Estimated by a model fitted to DFT

Task: estimate the ML-estimated HSE06 result for substitutional B on the Ca site directly beside the Al-on-Ca substitution in fluorite CaF2.
Answer: binding energy of the neutral pair 2.3 eV

Task: estimate the ML-predicted HSE06 result for Y on Ga's site next to interstitial Li in beta-Ga2O3 [C2/m].
Answer: binding energy evaluated at mid-gap 0.07 eV

Q: What does ML-predicted HSE06 give for iron on the aluminum site beside chlorine at an oxygen site in sapphire (Al2O3)?
A: The binding energy of the complex formed via Cl_O(-1) + Fe_Al(-2) → Cl_O–Fe_Al(-3) is 1.24 eV.

Q: What does ML-estimated HSE06 give for a complex of Nb substituting for Hf and a Ni atom occupying a Hf site in monoclinic HfO2?
A: The defect-pair binding energy for Nb_Hf(+1) + Ni_Hf(-2) → Nb_Hf–Ni_Hf(-1) is 0.65 eV.

Q: What does ML-HSE06 give for Si on the Ge sublattice with the Cu-on-Ge substitution as its nearest neighbour in rutile GeO2 [P42/mnm]?
A: The binding energy (positive if they attract) (Cu_Ge(-1) + Si_Ge(0) → Cu_Ge–Si_Ge(-1)) is 0.31 eV.

Task: estimate the ML-predicted HSE06 result for magnesium substituting for silicon paired with an iron interstitial in 4H-SiC [P63mc].
Answer: pair binding energy (Mg_Si(-1) + Fe_i(+1) → Mg_Si–Fe_i(0)) 2.07 eV

Q: What does ML-estimated HSE06 give for Ge on Si's site next to In on Si's site in beta-Si3N4 [P63/m]?
A: The binding energy at E_F = mid-gap is -0.09 eV.

Task: estimate the surrogate HSE06 result for interstitial K next to C substituting for O in monoclinic ZrO2.
Answer: charge-neutral pair binding energy 2.63 eV

Task: estimate the ML-predicted HSE06 result for a Re atom occupying an Al site next to a H atom at an interstitial site in wurtzite AlN [P63mc].
Answer: stabilization energy of the pair in Re_Al(-1) + H_i(-1) → Re_Al–H_i(-2) 0.04 eV

Q: What does ML-HSE06 give for substitutional La on the Ga site and Cd on the Ga sublattice side by side in zinc-blende GaP [F-43m]?
A: The energy lowering upon pairing, Cd_Ga(-1) + La_Ga(0) + h⁺ → Cd_Ga–La_Ga(0) is 0.16 eV.

Task: estimate the estimated HSE06 result for a copper atom at an interstitial site beside carbon in place of one lanthanum atom in hexagonal La2O3 [P-3m1].
Answer: binding energy with pair and constituents neutral 3.12 eV

Task: estimate the estimated HSE06 result for Ag occupying one Hf site immediately neighbouring Ti occupying one Zr site in HfZrO4 [Pc] (an ordered alloy).
Answer: binding energy for Ag_Hf(+1) + Ti_Zr(+1) → Ag_Hf–Ti_Zr(+2) 0.27 eV

Task: estimate the surrogate HSE06 result for the Ga_Si-Ti_Si complex in sinoite (Si2N2O).
Answer: energy released by the reaction Ga_Si(-1) + Ti_Si(-2) → Ga_Si–Ti_Si(-3) -1.22 eV

Q: What does estimated HSE06 give for the Lu_Sn-Si_Sn complex in tetragonal rutile SnO2?
A: The binding energy when E_F lies at the conduction band's bottom is 0.31 eV.

Task: estimate the ML-HSE06 result for the nearest-neighbour pair of the Cl interstitial and one F atom in an interstitial position in diamond cubic Si.
Answer: stabilization energy of the pair in Cl_i(+1) + F_i(+1) → Cl_i–F_i(+2) 0.17 eV

Task: estimate the estimated HSE06 result for the Mo-on-W substitution and a single Ge atom replacing W on neighbouring sites in 2H-WS2 [P63/mmc].
Answer: binding energy (positive if they attract) (Ge_W(-2) + Mo_W(0) → Ge_W–Mo_W(-2)) -0.2 eV